## ScMnO$_3$ (Pnma, No. 62), temperature: 300 K
ML-r2SCAN+U results
κ$_{lat}$ without phonon-isotope scattering: 4 W m⁻¹ K⁻¹